1. YAlAs2 (Pm): ML-r²SCAN+rVV10 Drude plasma frequency 1.31 eV
2. Ca2CuIn (P21/m): ML-r2SCAN Drude plasma frequency 3.45 eV
3. CaNi2Ga2 (P4/nmm): ML-r2SCAN Drude plasma frequency 4.69 eV
4. La2MgAl2ZnGa2Au2 (Pmmm): ML-r2SCAN Drude plasma frequency 3.99 eV